Neural-network predictions (not calculations):

crystal, method, remark, dens. [g/cm^3]
Ge28As21Se51 glass, ML-r2SCAN+rVV10, a learned potential made the glass, 4.45
As28Te72 glass, ML-r2SCAN+rVV10, a learned potential made the glass, 5.51
glassy Ni62Co23Sc15, ML-r2SCAN meta-GGA, a learned potential made the glass, 7.73
88Nb2O5–12Al2O3 glass (mol%), ML-r2SCAN+rVV10, a learned potential made the glass, 4.06
glassy W52Ir30Ta18, ML-r2SCAN meta-GGA, a learned potential made the glass, 16.65
amorphous P69Sb31 oxide, ML-r2SCAN+rVV10, a learned potential made the glass, 3.65
Ge47Sb30Te23 glass, ML-r2SCAN+rVV10, a learned potential made the glass, 5.68
Si0.83Al0.17O0.879N0.691 glass, ML-r2SCAN+rVV10, a learned potential made the glass, 2.77